Learned estimates of DFT results for possibly hypothetical materials

ML-r2SCAN meta-GGA run on LiY2TlBi2O7 in P-1 finished: electron–LO-phonon coupling constant αe = 2.6
ML-r2SCAN meta-GGA run on samarium scandate in No. 15 finished: electron–LO-phonon coupling constant αe = 3.6
ML-r2SCAN meta-GGA run on tritin tetroxide in No. 135 finished: electron–LO-phonon coupling constant αe = 1.1
ML-r2SCAN meta-GGA run on Al₃MgP₅Si in No. 20 finished: electron–LO-phonon coupling constant αe = 0.30